Estimates, from a fitted model

Each compound, then its ML-estimated static dielectric constant ε(0)
TbTaPb₂O₆ is 123
MgTa₂TiO₈ is 27.5
Sr₀.₀₇Eu₀.₉₃O is 27.4
Ba₂Ce₀.₀₀₃₂Gd₀.₀₁₂₈YNbO₆.₀₃₂ is 42.7
Fe₀.₁₄Cu₀.₈₆Al₂O₄ is 10.0